# Neural-network predictions for real and hypothetical materials (not simulated directly)

Formula  Method  Remark  Result
I-42d AgGaTe2(110) on R-3m KHoS2(10-14)  ML-r²SCAN+rVV10 with HSE06 band edges  4f levels left out  ΔE_v (AgGaTe2 relative to KHoS2) 1.37 eV
BaWO4(101) [I41/a] on Ba2OTe(001) [P4/nmm]  ML-r²SCAN+rVV10 with HSE06 band edges  -  ΔE_v (BaWO4 relative to Ba2OTe) -3.20 eV
AlInN2(010) [Pmc21] [wurtzite (10-10)] on PbSe(100) [Fm-3m]  ML-r²SCAN+rVV10 with HSE06 band edges  -  ΔE_v (AlInN2 relative to PbSe) -1.57 eV
MgS(100) [Fm-3m] on KNdTe2(10-14) [R-3m]  ML-r²SCAN+rVV10 with HSE06 band edges  4f levels left out  ΔE_v (MgS relative to KNdTe2) -1.34 eV